Estimated by a model fitted to DFT

According to estimated r2SCAN+rVV10, hexagonal Ru<sub>7</sub>B<sub>3</sub> (0001) covered by bcc V (111) has a work of separation per unit area of 6.19 J m⁻².
According to estimated r2SCAN+rVV10, Sr (111)/Ta<sub>2</sub>O<sub>5</sub> (100) (B-type pentoxide structure) (remark: this method failed a lab check: a work of adhesion's change between two substrates) has an interface separation energy of 1.35 J m⁻².